Machine-learning estimates, not calculations

crystal  system  functional  pairing energy (energy released on pairing) for neutral defects [eV]
monoclinic hafnium oxide  nearest-neighbor H(i)–Fe(Hf) pair  ML-hybrid DFT (HSE06)  4.89